Surrogate-model predictions

Fe (110) [Im-3m]/Co2Si (100) [Pnma] interface / ML-predicted r2SCAN+rVV10 / separation work 4.58 J m-2
LaPt2 (110) [Fd-3m]/YSi2 (10-11) [P6/mmm] interface / ML-predicted r2SCAN+rVV10 / separation work 2.76 J m-2
HfN (100) [Fm-3m]/Sc5Si3 (10-10) [P63/mcm] interface / ML-predicted r2SCAN+rVV10 / separation work 2.42 J m-2
CsAuCl3 (001) [I4/mmm]/GeAsSe (001) [Pnna] interface / ML-predicted r2SCAN+rVV10 / separation work 0.17 J m-2
La (111) [Fm-3m]/NbN (10-10) [P-6m2] interface / ML-predicted r2SCAN+rVV10 / separation work 2.96 J m-2
Cr (110)/Ti-ended orthorhombic perovskite-structured CaTiO3 (010) interface / ML-predicted r2SCAN+rVV10 (remark: this method failed a lab check: a work of adhesion's change between two substrates) / ideal work of separation (W_sep) 2.21 J m-2
Ag(001) on CoSi2(110) (fluorite structure) / ML-predicted r2SCAN+rVV10 (remark: this method has passed no lab check, and failed one on pairs that react) / ideal work of separation (W_sep) 2.28 J m-2
WS2 (0001) [P63/mmc]/BaAgSb (0001) [P63/mmc] interface / ML-predicted r2SCAN+rVV10 / separation work 0.47 J m-2
MoSi2 (101) [I4/mmm]/Si3Ge (210) [P-4m2] [diamond structure (310)] interface / ML-predicted r2SCAN+rVV10 (remark: this method failed a lab check: work of separation) / separation work 2.44 J m-2
Fm-3m Li2S(111) on R-3m RbYS2(0001) / ML-predicted r2SCAN+rVV10 / separation work 0.25 J m-2
Cr3Si (111) [Pm-3n]/RuAs2 (001) [Pnnm] interface / ML-predicted r2SCAN+rVV10 (remark: this method failed a lab check: work of separation) / separation work 3.78 J m-2
Mo3Te4 (10-11) [R-3]/PtS (001) [P42/mmc] interface / ML-predicted r2SCAN+rVV10 (remark: this method failed a lab check: work of separation) / separation work 0.69 J m-2